ML-r2SCAN+rVV10 gives amorphous Ni61Zr39 oxide (remark: a learned potential made the glass) a density of 5.7 g/cm³.
ML-r2SCAN+rVV10 with HSE06 band edges predicts that WSi2N4 monolayer/RuO2(110) (remark: this method failed a lab check) has an electron barrier of 2.1 eV.